In place of calculations or measurements, all entries below give a machine-learned model's estimate of what the named method would yield. Some random noise has been added.

The ML-r2SCAN+rVV10 data give the relaxed work of adhesion for Cu(111) on Si-ended W5Si3(110) (W5Si3 structure) with Cl at 3.0 atoms per nm² where the two meet (remark: this method has passed no lab check, and failed one on pairs that react) as about 1.26 J/m².
Applied to the PdSn3/Si(001) heterointerface hosting a substitutional Te atom (remark: an idealized interface), ML-r2SCAN gives the best-site segregation energy as -2.0 eV.
Using ML-r2SCAN, we find that the best-site segregation energy for the N-on-Si substitution where V3B2 meets SiGe(001) (remark: an idealized interface) is -4.35 eV.
For the ZrGe/SiGe(110) interface with Se at a site normally held by Si (remark: an idealized interface), the interface segregation energy expected from ML-r2SCAN is about -2.0 eV.
Using ML-HSE06, we find that the neutral binding energy (referenced to the two isolated neutral defects, positive if pairing is favoured) for Cl substituting for S immediately neighbouring a vacancy on the S sublattice in WS2 (P63/mmc) is about 0.5 eV.
In the case of the Cr_Hf substitutional defect directly beside substitutional P on the O site in polar orthorhombic HfO2, the binding energy (separated minus paired, all defects neutral) from ML-HSE06 is about 2.7 eV.
The predicted binding energy for rutile GeO2 with a single Zr interstitial sitting right next to the Pt_i defect (remark: all defects neutral), using ML-HSE06, is 1.3 eV.
When an extra C atom between lattice sites added to a vacancy whose nearest neighbours include three P in Si (Fd-3m) is treated with ML-HSE06, the attachment energy (one extra neutral interstitial joining a neutral cluster, positive if bound) is about 2.5 eV.
Q: What is the ML-r2SCAN+rVV10 work of adhesion (energy per area to part the interface into relaxed surfaces, leaving the impurity where the energy is lower) for the interface between In(101) and ZrO2(210) (polar orthorhombic hafnia structure) containing P at 2/3 monolayer coverage (remark: this method failed a lab check: a work of adhesion's change between two substrates)? A: 0.7 J/m2.
The ML-HSE06 binding energy (drop in energy from two distant neutral defects to one neutral pair) for the H_Ge substitutional defect and the O_Si substitutional defect side by side in SiGe, ordered as zinc blende (the real alloy is random) is 2.3 eV.
ML-r2SCAN puts the best-site segregation energy for amorphous AlLaO3 on Ge(001) with one Ta atom in an interstitial position at the interface (remark: an idealized interface; a learned potential made the glass) at about -4.91 eV.
